The following values are all machine-learning estimates of the named functional's results, rather than calculations or measurements. Some random noise has been added.

Within ML-predicted HSE06, the pair stabilization energy (energy saved by combining two neutral defects into a neutral complex) for a pair of adjacent defects in GaSb comprising substitutional W on the Ga site and one As atom in place of a host Sb atom comes to about -0.1 eV.
Going by ML-predicted r2SCAN, the segregation energy per atom (most stable interface position minus a position inside the semiconductor) for an interface between Cd and Si(111) containing the Zr_i defect (remark: an idealized interface) should be -1.7 eV.
Density functional theory with ML-predicted HSE06 puts the binding energy (neutral pair relative to its separate neutral parts, positive if bound) for germanium with Si on the Ge sublattice sitting right next to S occupying one Ge site at about 0.24 eV.
ML-predicted r2SCAN predicts the segregation energy (energy change on moving the dopant from inside the semiconductor to its most stable interface site) for one Ga atom in place of a host Si atom at an interface site in the Cr3Ga/Si(110) stack (remark: an idealized interface) to be -1.0 eV.
Within the ML-predicted r2SCAN approximation, the bulk-to-interface transfer energy (dopant energy at the best interface site minus that in the semiconductor) for an interstitial Li atom in the interfacial region of HfSi2/SiGe(001) (remark: an idealized interface) takes the value about -1.1 eV.
Evaluating the pair binding energy (energy of the isolated neutral defects minus that of the neutral pair) for the nearest-neighbour configuration of Ru substituting for W and a single Hf atom replacing W in bulk 2H-WS2 with ML-predicted HSE06 gives 0.43 eV.
The entry for the NiAl/Si(110) heterointerface hosting H at an interstitial site (remark: an idealized interface) records the ML-predicted r2SCAN interface segregation energy (referenced to the dopant inside the semiconductor, negative if the best interface site attracts it) as -1.5 eV.
System: a single Co adatom next to Ti substituting for Mo in monolayer MoS2; functional: ML-predicted HSE06; defect-pair binding energy (all species neutral, positive for attraction): 1.9 eV.
The short answer is that the ML-predicted HSE06 neutral-pair binding energy for an extra Cr atom between lattice sites next to a substitutional Fe atom in Ge is 2.5 eV.
The value we adopt for the ML-predicted HSE06 binding energy (energy released when two neutral defects form a neutral pair) of the nearest-neighbour pair of Si substituting for O and substitutional S on the O site in BeO is 0.8 eV.
Note that the ML-predicted HSE06 incremental interstitial binding energy for a single Mn interstitial trapped by a dopant-vacancy complex of composition In4V in silicon (remark: all defects neutral) is 1.90 eV.
For a system consisting of Ta-ended Ta2AlC(0001) (211 MAX structure) coated with Bi(0001), with 3/4 ML of N at the boundary (remark: not checked against measurements), the ML-predicted r2SCAN relaxed separation energy per unit area is 1.0 J/m2.
[ML-predicted r2SCAN] The solute segregation energy (energy with the dopant at its preferred interface site less that with it in the semiconductor) for CaGe on Si(110) with Al on a host lattice site at the interface (remark: an idealized interface) is -0.7 eV.
With exchange and correlation described by ML-predicted HSE06, the binding energy (cost of moving the two defects far apart, all species neutral) for the Ni interstitial and Nb substituting for Ge side by side in SiGe is 2.37 eV.
For the Ni_i defect at the buried interface of NbB-covered Si(001) (remark: an idealized interface), we find the ML-predicted r2SCAN interfacial segregation energy to be -1.7 eV.
Property: minimum segregation energy (interface minus semiconductor interior, at the most favourable site); system: Hf2Cu on SiGe(110) with a single C interstitial at the interface (remark: an idealized interface); ML-predicted r2SCAN value: -3.29 eV.
Based on ML-predicted r2SCAN, the minimum segregation energy (interface minus semiconductor interior, at the most favourable site) for TaNi2Ga on Si(110) with the Au_i defect at the interface (remark: an idealized interface) is estimated at -3.3 eV.
